1. ZrAg3S4Cl4 (C222): ML-r2SCAN+rVV10 plasma frequency 1.47 eV
2. BeHfTe (P63/mmc): ML-r2SCAN+rVV10 plasma frequency 2.80 eV
3. Pd9InBi2 (P4/mmm): ML-DFT (r2SCAN) plasma frequency 2.67 eV
4. Ba2Rh2In3Al (Cm): ML-DFT (r2SCAN) plasma frequency 3.61 eV
5. ZrMn6AlBi2Pd14 (I-42m): ML-DFT (r2SCAN) plasma frequency 2.90 eV
6. KSrIr3Si3 (P4/nmm): ML-DFT (r2SCAN) plasma frequency 2.86 eV
7. Dy5Si3C (P63/mcm): ML-DFT (r2SCAN) plasma frequency 1.99 eV
8. Y2Ir5InB2 (P4/mbm): ML-DFT (r2SCAN) plasma frequency 2.43 eV
9. SrYSi2O6 (I-42m): ML-r2SCAN+U plasma frequency 2.32 eV
10. HfPtInAl (F-43m): ML-DFT (r2SCAN) plasma frequency 3.18 eV
11. Ta2Nb5Mo (I4/mmm): ML-DFT (r2SCAN) plasma frequency 7.55 eV
12. Cu5Pt3SeS6 (Pma2): ML-r2SCAN, from the Fermi surface average plasma frequency ωp 2.09 eV
13. Ca3La2Pb3 (P63/mcm): ML-DFT (r2SCAN) plasma frequency 0.82 eV
14. Ba2AgIn7 (P-4m2): ML-DFT (r2SCAN) plasma frequency 3.88 eV
15. Mg2IrAl3 (P63/mmc): ML-DFT (r2SCAN) plasma frequency 4.46 eV
16. Sr2Cu2ZnAl (Ibam): ML-DFT (r2SCAN) plasma frequency 4.10 eV
17. Zr6ZnPt (Pm-3): ML-DFT (r2SCAN) plasma frequency 3.50 eV
18. Hf14Zr7Cr3CuAg7 (P-1): ML-DFT (r2SCAN) plasma frequency 1.99 eV
19. La2BeIr2N2 (Pcca): ML-r2SCAN+rVV10 plasma frequency 3.98 eV
20. Zr9Ta3Pd32Al14 (P4mm): ML-DFT (r2SCAN) plasma frequency 2.75 eV
21. PtAg3Au4 (I4/mmm): ML-DFT (r2SCAN) plasma frequency 6.81 eV
22. AgAu5Se3 (C2/m): ML-r2SCAN+rVV10 plasma frequency 1.59 eV
23. LaScIr2Al4 (P1): ML-DFT (r2SCAN) plasma frequency 3.11 eV
24. Tm6CoBi2 (P-3m1): ML-r2SCAN+rVV10, from the Fermi surface average plasma frequency ωp 2.18 eV